Q: What does ML-r2SCAN give for AgSbS2 (space group P2/c, No. 13)?
A: The K0 is 32.0 GPa.

Q: What does ML-r²SCAN+rVV10 give for Ag3AuS3 (space group Pnma, No. 62)?
A: The K0 is 46.9 GPa.

Task: estimate the ML-r2SCAN result for La4Ni3Ga (space group Pmm2).
Answer: K0 53 GPa

Task: estimate the ML-PBEsol result for Be2GeO4 (space group I-42d, No. 122).
Answer: K0 175 GPa